# Values estimated by a neural network for possibly hypothetical materials (not first-principles results)

We ran ML-DFT (r2SCAN) on a neutral oxygen-site vacancy in CaCdO<sub>2</sub> (space group R-3m) (O-rich limit) and found that its formation energy E<sub>f</sub> is 4.67 eV.

When F vacancy in PdAlF7 (space group C2221) is calculated with ML-DD-RSH-CAM (remark: further charges may be stable), the transition level ε(0/+1) measured from the VBM is 2.82 eV.

When W3MoO8 (space group P63cm) is calculated with ML-r2SCAN and r2SCAN+rVV10, the electronic part of the relative permittivity (ε<sub>el</sub>) is 7.99.

When Zn3Cd3PoSeS4 (space group C2) is calculated with ML-r2SCAN+rVV10, the B<sub>0</sub> is 62 GPa.

When (TiO<sub>2</sub>)<sub>0.42</sub>(ZrO<sub>2</sub>)<sub>0.4</sub>(HfO<sub>2</sub>)<sub>0.18</sub> glass is calculated with ML-r2SCAN with HSE06's shift (remark: a learned potential made the glass; this method failed a lab check), the predicted Tauc gap is 4.27 eV.

When the (100) surface plane of Sc<sub>9</sub>Mn<sub>3</sub>Nb<sub>2</sub>Tl<sub>3</sub>O<sub>10</sub> (space group C2) is calculated with ML-DFT (r2SCAN), the electron work function is 3.23 eV.

We ran ML-DFT (r2SCAN) on K<sub>3</sub>B<sub>3</sub>O<sub>5</sub>(OH)<sub>2</sub> (space group Pnma) and found that its electron effective mass m* is 0.58 m_e.

When Sb(0001) on Sr-ended SrZrO3(010) (orthorhombic perovskite structure) is calculated with ML-r2SCAN+rVV10 with HSE06 band edges, the Schottky barrier height for electrons is 3.30 eV.

When the (Cu_Ag + Ag_Cu) defect complex in CuAg<sub>2</sub>FeS<sub>4</sub> (space group I-4) (charge: 0) is calculated with ML-DFT (r2SCAN), the antisite pair formation energy (nearby sites) is 0.16 eV.

We ran ML-r2SCAN with HSE06 band edges on an oxygen-site vacancy in RbSb(PO<sub>4</sub>)<sub>2</sub> (space group P-3) (optimal growth conditions for forming the defect) (remark: further charges may be stable) and found that its defect formation energy at mid-gap is 2.14 eV.

We ran ML-DFT (r2SCAN) on Ba<sub>2</sub>Zn<sub>3</sub>GaSn<sub>4</sub> (space group P-4m2) and found that its formation enthalpy is -0.44 eV/atom.

We ran ML-r2SCAN with HSE06's shift on amorphous Mg49Si39Al12 oxide (remark: a learned potential made the glass; this method failed a lab check) and found that its predicted Tauc gap is 5.68 eV.

We ran ML-DFT (r2SCAN) on Tb<sub>2</sub>HfO<sub>5</sub> (space group Pnma) (remark: 4f levels left out) and found that its predicted band gap is 4.35 eV.

We ran ML-DFT (r2SCAN) on Ti<sub>2</sub>CoAl<sub>3</sub> (space group P6<sub>3</sub>/mmc) and found that its Drude plasma frequency is 2.47 eV.

When Y₃AgSnS₇ (space group P6₃, No. 173) is calculated with ML-DFT (r2SCAN), the electronic part of the relative permittivity (ε<sub>el</sub>) is 6.93.

When NaZn<sub>2</sub>ScO<sub>4</sub> (space group R-3m) is calculated with ML-DFT (r2SCAN), the shear modulus of elasticity is 60 GPa.